Every entry in this file is a machine-learned estimate of what the listed functional would return, not a calculated or measured result. Some random noise has been added.

Estimated neutral-pair binding energy for the Ca_Si substitutional defect directly beside one Bi atom in place of a host Si atom in Si (ML-predicted HSE06): 1.9 eV.
Evaluating the relaxed film-substrate work of separation for Ru(0001) deposited over Si at a coverage of 1/2 ML on MgGa2O4(001) (spinel structure) (remark: this method failed a lab check: a work of adhesion's change between two substrates) with ML-predicted r2SCAN+rVV10 gives 1.9 J/m2.
Note that the ML-predicted HSE06 interstitial binding energy (relative to the existing neutral cluster and a distant neutral interstitial, positive if bound) for the N_i defect trapped by a vacancy decorated with three Mg on adjacent substitutional sites in germanium is 4.6 eV.
Within ML-predicted r2SCAN, the segregation energy (energy change on moving the dopant from inside the semiconductor to its most stable interface site) for the H interstitial at the TaN (rock salt)/Si(111) interface (remark: an idealized interface) comes to about -1.2 eV.
If ML-predicted r2SCAN is used for Zn at a site normally held by Si where Pd2Si meets SiGe(110) (remark: an idealized interface), the resulting best-site segregation energy is -0.90 eV.
The ML-predicted HSE06 neutral complex binding energy for SiGe, ordered as zinc blende (the real alloy is random) containing an extra F atom between lattice sites and a single B interstitial as nearest neighbours is 2.0 eV.
The ML-predicted r2SCAN dopant segregation energy (best interface site relative to the semiconductor interior, negative if the interface is preferred) for the Hf_i defect located at the Ge(111)/La5Si3 (relaxed from COD 1531377) boundary (remark: an idealized interface) is about -2.1 eV.
